Rough figures, taken from calculations and perturbed at random.

Approximate HSE06 + spin-orbit coupling | sample 7 of the Si/amorphous Ti<sub>0.50</sub>Si<sub>0.50</sub> junction with Si replaced by As at site 1 of the film (neighbour shell of 3 Ti and 2 Si) | segregation energy from the bulk | -1.1 eV
Question: For sample 1 of the Si/amorphous Ti<sub>0.50</sub>Si<sub>0.50</sub> junction with Si replaced by S at site 2 of the film (neighbour shell of 5 Ti and 3 Si), what is the segregation energy from the bulk in approximate HSE06 + spin-orbit coupling? Answer: about -1.9 eV.
Approximate HSE06 + spin-orbit coupling segregation energy from the bulk for wide sample 2 of the Si/amorphous Ti<sub>0.50</sub>Si<sub>0.50</sub> junction with Si replaced by S at site 1 of the film (coordination shell of 2 Ti and 4 Si): about -2.07 eV.
Approximate r2SCAN (VASP, relaxed, force limit: 0.01) segregation energy from the bulk for the amorphous Ti<sub>0.33</sub>(Si,Ge)0.67 contact to Si<sub>0.5</sub>Ge<sub>0.5</sub> with Ge replaced by P at film site 4 (neighbouring atoms 2 Ti, 3 Ge and 1 Si, sample 4): -0.83 eV.
Going by approximate r2SCAN (Ansatz, on VASP's structure, k points: 4), the segregation energy from the bulk for sample 3 of the Si/amorphous Ni<sub>0.50</sub>Si<sub>0.50</sub> junction with Si replaced by P at site 1 of the film (neighbour shell of 1 Ni and 3 Si) should be -0.99 eV.
The segregation energy from the bulk for As substituting for Ge in plane 3 (site 1, 4 Ge neighbors) at the a-Ti<sub>0.50</sub>Ge<sub>0.50</sub>/Ge interface, sample 2, according to approximate r2SCAN (VASP, unrelaxed, k points: 2), is -0.6 eV.
